Surrogate-model predictions for known or invented materials (not first-principles results)

Within ML-r2SCAN meta-GGA, Hf4GeSiC2 (P-6m2, no. 187) is found to have an elastic constant C11 of 290 GPa.